Output of a DFT surrogate for real and hypothetical materials:

Formula, Symmetry, Case, Method, Valence band maximum below the vacuum level [eV]
Ba3 O9 Sc2 W1, P-3m1, "(10-11) face, from the bulk band edges", ML-HSE06, 5.70